film of cubic AuZn(110) on cubic RbI(100) by ML-r2SCAN+rVV10 with HSE06 band edges (remark: this method failed a lab check) → Ec − EF at the interface 2.37 eV
tetragonal LaOCl(001) on hexagonal LaZn5(10-10) by ML-r2SCAN+rVV10 (remark: this method failed a lab check) → interfacial work of separation 0.66 J m⁻²
Mg6Ga2O9 (#1) by ML-r2SCANh (remark: without LO-TO splitting) → highest optical phonon frequency at Γ 685 cm⁻¹
Sc3SiS2 (#71), (001) facet by ML-r2SCAN meta-GGA → vacuum work function 2.97 eV